Machine-learning estimates, not calculations

- P63/mmc Ru(10-10) on P63/mmc Hf2S(10-12): ML-predicted r2SCAN+rVV10 interface separation energy 4.58 J m-2
- I4/mcm Ni2B(101) on Cmc21 Bi2SiO5(110): ML-predicted r2SCAN+rVV10 (remark: this method failed a lab check: work of separation) interface separation energy 1.24 J m-2
- rhombohedral Al2O3 (01-12) deposited on orthorhombic YFeO3 (110): ML-predicted r2SCAN+rVV10 interface separation energy 2.41 J m-2
- TaN (10-10) [P-62m] deposited on tetragonal TaO2 (100): ML-predicted r2SCAN+rVV10 interface separation energy 4.09 J m-2
- cubic Ir3Ge7 (110) deposited on monoclinic Ta6S (001): ML-predicted r2SCAN+rVV10 interface separation energy 4.82 J m-2
- hexagonal Hf5Ge3 (10-10) deposited on tetragonal ZnSnP2 (110): ML-predicted r2SCAN+rVV10 (remark: this method failed a lab check: work of separation) interface separation energy 2.77 J m-2
- orthorhombic PdSi (111) deposited on hexagonal Hf (0001): ML-predicted r2SCAN+rVV10 interface separation energy 4.06 J m-2
- hexagonal Pd2Si (10-10) deposited on hexagonal LaCu2 (10-11): ML-predicted r2SCAN+rVV10 interface separation energy 2.67 J m-2
- hexagonal Ti2AlC (0001) deposited on hexagonal ZrNi3 (0001): ML-predicted r2SCAN+rVV10 interface separation energy 4.53 J m-2
- orthorhombic ScAlN2 (110) [wurtzite (10-10)] deposited on tetragonal InGaP2 (100) [zincblende (110)]: ML-predicted r2SCAN+rVV10 interface separation energy 1.04 J m-2
- Fm-3m Rh(100) on P6222 NbSi2(0001): ML-predicted r2SCAN+rVV10 interface separation energy 5.34 J m-2
- monoclinic Ni5Ge3 (100) deposited on B2 TiTc (110): ML-predicted r2SCAN+rVV10 interface separation energy 4.14 J m-2